These calculated values have been blurred a little, so none is exact

[approximate DFT (r2SCAN)] GeO2 in P3121, Br migration by the interstitial mechanism, α-quartz, charge -1: migration barrier (along [0 0 1]) = 0.01 eV
[approximate hybrid DFT (HSE06)] α-quartz O2Si, carbon-magnesium pair (C_O–Mg_Si): binding energy (positive if they attract) (C_O(0) + Mg_Si(-1) → C_O–Mg_Si(-1)) = 1.76 eV
[approximate hybrid DFT (HSE06)] monoclinic HfO2 in No. 14, carbon-yttrium pair (C_O–Y_Hf): transition level above valence band (-2/-3) = 4.04 eV
[approximate hybrid DFT (HSE06)] anatase O2Ti, aluminum-hydrogen pair (Al_Ti–H_i): binding energy (positive if they attract) (Al_Ti(-1) + H_i(+1) → Al_Ti–H_i(0)) = 0.14 eV
[approximate hybrid DFT (HSE06)] monoclinic ZrO2 in P21/c, Cl on O's site next to Nb on Zr's site: transition level above valence band (+2/+1) = 3 eV
[approximate hybrid DFT (HSE06)] beta-Ga2O3, hafnium-vacancy pair (Hf_Ga–V_O): binding energy (positive if they attract) (between neutral defects) = -0.38 eV
[approximate DFT (r2SCAN)] Au in Fm-3m, H migration by the interstitial mechanism, fcc: migration barrier (in all three dimensions) = 1 eV
[approximate hybrid DFT (HSE06)] GaN, fluorine-scandium pair (F_N–Sc_Ga): binding energy (positive if they attract) (F_N(+2) + Sc_Ga(0) → F_N–Sc_Ga(+2)) = 0.57 eV
[approximate hybrid DFT (HSE06)] hexagonal La2O3 in P-3m1, Ge on La's site next to N on O's site: transition level above valence band (+3/+2) = 1.58 eV
[approximate hybrid DFT (HSE06)] rutile O2Sn in No. 136, zinc-vacancy pair (Zn_Sn–V_O): transition level above valence band (+1/0) = 0.67 eV
[approximate DFT (r2SCAN)] tetragonal OSn, interstitial antimony diffusion, charge state -1: migration barrier (within the (0 0 1) plane) = 1.09 eV
[approximate DFT (r2SCAN)] rhombohedral LiO3Ta, interstitial manganese diffusion, charge state +2, unpaired electrons: 5: migration barrier (in all three dimensions) = 2.32 eV
[approximate hybrid DFT (HSE06)] α-Al2O3 in No. 167, carbon-germanium pair (C_O–Ge_Al) (remark: C_O–Ge_Al(+4) may not be converged; the host may rearrange around C_O–Ge_Al(+4)): binding energy (positive if they attract) (C_O(+3) + Ge_Al(+1) → C_O–Ge_Al(+4)) = -0.93 eV
[approximate DFT (r2SCAN)] 4H-CSi, tin–vacancy pair moving on the silicon sublattice, charge state 0, unpaired electrons: 2: migration barrier (within the (0 0 1) plane) = 5.81 eV
[approximate hybrid DFT (HSE06)] ZrSiO4 in I41/amd, Y on Zr's site next to Y on Zr's site: binding energy (positive if they attract) (Fermi level at the valence band's top) = 0.36 eV
[approximate hybrid DFT (HSE06)] HfZrO4 in Pc, Ga on Hf's site next to Sc on Hf's site, an ordered alloy (remark: Ga_Hf–Sc_Hf(-4) can rearrange into a lower defect; some electrons of Ga_Hf–Sc_Hf(-4) may be the host's own; the host may rearrange around Ga_Hf–Sc_Hf(-4)): transition level above valence band (-2/-4) = 5.09 eV
[approximate hybrid DFT (HSE06)] AlN, yttrium-nitrogen pair (Y_Al–N_i): binding energy (positive if they attract) (Y_Al(0) + N_i(+2) → Y_Al–N_i(+2)) = -0.22 eV
[approximate hybrid DFT (HSE06)] diamond-cubic Ge in Fd-3m, As on Ge's site next to Ga on Ge's site: binding energy (positive if they attract) (between neutral defects) = 1.32 eV
[approximate hybrid DFT (HSE06)] orthorhombic F3Y, interstitial phosphorus diffusion, charge state -1: migration barrier (along [0 1 0]) = 0.9 eV
[approximate hybrid DFT (HSE06)] wurtzite ZnO in P63mc, Mg on Zn's site next to Sn on Zn's site: binding energy (positive if they attract) (Mg_Zn(0) + Sn_Zn(+2) → Mg_Zn–Sn_Zn(+2)) = -0.09 eV
[approximate DFT (r2SCAN)] CdTe, interstitial lithium diffusion, charge state +1: migration barrier (in all three dimensions) = 0.59 eV
[approximate hybrid DFT (HSE06)] 2H-Se2W, tungsten divacancy (V_W–V_W) (remark: v_W–v_W(-3) may not be converged): binding energy (positive if they attract) (Fermi level at the conduction band's bottom) = 1.22 eV
[approximate hybrid DFT (HSE06)] ordered zinc-blende Si0.5Ge0.5, interstitial tin diffusion, charge state +2 (remark: In r2SCAN, at the highest saddle, a mostly empty level lies below the host's valence edge, so the defect may not quite hold this charge there; At the highest saddle the closed shell isn't the lowest electronic state): migration barrier (in all three dimensions) = 2.23 eV
[approximate hybrid DFT (HSE06)] 2H-MoS2, carbon-vacancy pair (C_S–V_Mo) (remark: C_S–v_Mo can rearrange into a lower defect): binding energy (positive if they attract) (C_S(0) + v_Mo(0) → C_S–v_Mo(0)) = 2.75 eV
[approximate hybrid DFT (HSE06)] β-N4Si3, carbon-germanium pair (C_Si–Ge_Si): transition level below conduction band (0/-1) = 1.68 eV
[approximate hybrid DFT (HSE06)] 2H-WS2 in P63/mmc, Nb on W's site next to O on S's site: binding energy (positive if they attract) (Nb_W(-1) + O_S(0) → Nb_W–O_S(-1)) = 0.23 eV
[approximate hybrid DFT (HSE06)] diamond cubic Si in Fd-3m, Al on Si's site next to a vacancy of Si: binding energy (positive if they attract) (Al_Si(-1) + v_Si(+1) → Al_Si–v_Si(0)) = 1.6 eV
[approximate hybrid DFT (HSE06)] InP, zinc-hydrogen pair (Zn_In–H_i): binding energy (positive if they attract) (between neutral defects) = 2.41 eV
[approximate hybrid DFT (HSE06)] zircon-type HfO4Si, lanthanum-nitrogen pair (La_Hf–N_O) (remark: the host may rearrange around La_Hf–N_O(+3)): binding energy (positive if they attract) (La_Hf(-1) + N_O(+4) → La_Hf–N_O(+3)) = 1.54 eV
[approximate hybrid DFT (HSE06)] diamond (C), beryllium-hydrogen pair (Be_C–H_i) (remark: at or just beyond a band edge in HSE06): transition level above valence band (+1/0) = 0.16 eV
[approximate hybrid DFT (HSE06)] cubic Y2O3 in Ia-3, Al on Y's site next to Ge on Y's site: binding energy (positive if they attract) (Fermi level at mid-gap) = 0.72 eV
[approximate hybrid DFT (HSE06)] TeZn, nitrogen-vacancy pair (N_Te–V_Zn) (remark: N_Te–v_Zn can rearrange into a lower defect): transition level above valence band (-1/-2) = 0.67 eV